Compound & Space group & Case & Theory & Valence band maximum below the vacuum level [eV] \\
\hline
orthorhombic CaGdTiTaO$_{7}$(001) slab & Imma, no. 74 & from the bulk band edges & ML-HSE06 hybrid DFT & 6.69 \\
Bi3ScSe6 & P21/m & (001) surface, from the bulk band edges & ML-r2SCAN+rVV10 & 5.49 \\
triclinic calcium hafnium nitride (Ca$_{4}$HfN$_{4}$) & P$\bar{1}$, no. 2 & (010) facet, from the bulk band edges & ML-r2SCAN meta-GGA & 2.80 \\
monoclinic cobalt zirconium oxide (Co$_{3}$ZrO$_{5}$) & P2$_{1}$/m, no. 11 & (100) facet, from the bulk band edges & ML-r2SCAN+U & 5.21 \\
NiCrSiO6 & P42nm & (110) surface, from the bulk band edges & ML-HSE06 hybrid DFT & 8.07 \\
orthorhombic yttrium niobium oxide (YNbO$_{4}$) & Cmc2$_{1}$, no. 36 & (110) facet, from the bulk band edges & ML-HSE06 hybrid DFT & 7.29 \\
scheelite LaNbO$_{4}$(001) slab & - & from the bulk band edges & ML-HSE06 hybrid DFT & 8.08 \\
tetragonal CoAlTeO$_{6}$(110) slab & P4$_{2}$nm, no. 102 & from the bulk band edges & ML-r2SCAN meta-GGA & 7.98 \\
monoclinic Ag$_{2}$ZnSiSe$_{2}$O$_{2}$(100) slab & C2, no. 5 & from the bulk band edges & ML-HSE06 hybrid DFT & 5.67 \\
trigonal potassium sodium lead arsenide (KNaPb$_{2}$As$_{2}$) & P3m1, no. 156 & (11$\bar{2}$2) facet, from the bulk band edges & ML-HSE06 hybrid DFT & 3.46 \\
NaScO2 & I41/amd & (100) surface, from the bulk band edges & ML-HSE06 hybrid DFT & 5.74 \\
tetragonal uranium oxide (UO$_{3}$) & P$\bar{4}$2$_{1}$m, no. 113 & (101) facet, from the bulk band edges & ML-r2SCAN meta-GGA & 7.33 \\